crystal  space group  case  functional  IP [eV]
CsTlTiSe3 (1 3 1) surface  C2/m  from the bulk band edges  ML-DFT (r2SCAN)  5.0